Surrogate-model predictions

monoclinic ZrO2 (P21/c, #14), complex of interstitial potassium and substitutional indium on the zirconium site | ML-DFT-HSE06 (remark: shallow levels aren't counted) | transition level above valence band (0/-2): 5.16 eV
orthorhombic HfO2 (Pca21, #29), complex of substitutional indium on the hafnium site and substitutional barium on the hafnium site | ML-predicted DFT-HSE06 (remark: shallow levels aren't counted) | transition level below conduction band (0/-1): 5.17 eV
hexagonal SiC (P63mc, #186), V_Si-mediated Nb_Si diffusion, 4H, q=+1 | ML-DFT-HSE06 | migration barrier: 6.2 eV
cuprite Cu2O, complex of substitutional yttrium on the copper site and substitutional rhenium on the copper site | ML-estimated DFT-HSE06 | binding energy (positive if they attract) (between neutral defects): 0.41 eV
zinc-blende InP (F-43m), B on In's site next to W on In's site | estimated DFT-HSE06 | binding energy (positive if they attract) (B_In(0) + W_In(+2) → B_In–W_In(+2)): 0.08 eV
rhombohedral LaAlO3 (R-3c, #167), complex of substitutional magnesium on the aluminum site and substitutional iron on the aluminum site | surrogate DFT-HSE06 | binding energy (positive if they attract) (Fe_Al(0) + Mg_Al(-1) → Fe_Al–Mg_Al(-1)): 0.06 eV
zinc-blende GaSb (F-43m), Na on Ga's site next to interstitial F | ML-predicted DFT-HSE06 (remark: shallow levels aren't counted) | transition level above valence band (+1/0): 0.01 eV
α-quartz SiO2 (P3221, #154), complex of substitutional niobium on the silicon site and substitutional fluorine on the oxygen site | ML-DFT-HSE06 (remark: shallow levels aren't counted) | transition level below conduction band (0/-1): 1.92 eV
rutile GeO2, complex of interstitial cobalt and interstitial chlorine | ML-DFT-HSE06 | binding energy (positive if they attract) (Cl_i(+1) + Co_i(+1) → Cl_i–Co_i(+2)): 0.23 eV
zinc-blende GaAs (F-43m), Ba on Ga's site next to Ca on Ga's site | ML-DFT-HSE06 (remark: shallow levels aren't counted) | transition level below conduction band (0/-1): 0.85 eV
cubic ZnTe (F-43m, #216), complex of substitutional titanium on the zinc site and substitutional indium on the zinc site | ML-predicted DFT-HSE06 (remark: shallow levels aren't counted) | transition level below conduction band (+2/+1): 1.75 eV
diamond cubic Si (Fd-3m), interstitial vanadium (V, which isn't a vacancy) next to interstitial vanadium (V, which isn't a vacancy) | ML-DFT-HSE06 | binding energy (positive if they attract) (vanadium_i(+1) + vanadium_i(+1) → vanadium_i–vanadium_i(+2)): 0.7 eV